Surrogate-model predictions

4H-silicon carbide (P63mc), V_Si-mediated Cd_Si diffusion, q=-2; ML-predicted r²SCAN; migration barrier 3.53 eV
anatase titania (I41/amd), V_Ti-mediated Ba_Ti diffusion, q=-6; surrogate r²SCAN; migration barrier 2.27 eV
HfO2 (Pca21), Al migration by the interstitial mechanism, polar orthorhombic, charge -1; estimated HSE; migration barrier 1.56 eV
hcp titanium (P63/mmc), V_Ti-mediated Ca_Ti diffusion; ML-r²SCAN; migration barrier 0.93 eV
rutile germania (P42/mnm), V_O-mediated S_O diffusion, q=+2; ML-HSE; migration barrier 2.53 eV
corundum aluminum oxide (R-3c), interstitial Hf (Hf_i) diffusion, q=0; surrogate r²SCAN; migration barrier 2.23 eV
diamond-cubic carbon (Fd-3m), interstitial Cr (Cr_i) diffusion, q=+3; ML-estimated r²SCAN; migration barrier 2.08 eV
zinc blende boron nitride (F-43m), interstitial Ru (Ru_i) diffusion, q=0; ML-predicted r²SCAN; migration barrier 1.62 eV
Si2N2O (Cmc21), As migration by the interstitial mechanism, orthorhombic, charge +3; surrogate r²SCAN; migration barrier 1.03 eV
monoclinic zirconium dioxide (P21/c), interstitial B (B_i) diffusion, q=-1; estimated HSE; migration barrier 1.8 eV
hexagonal lanthana (P-3m1), V_La-mediated Ag_La diffusion, q=-4; ML-r²SCAN; migration barrier 1.63 eV
ZnTe (F-43m), Zr migration by the interstitial mechanism, zinc-blende, charge +1; surrogate HSE; migration barrier 1.68 eV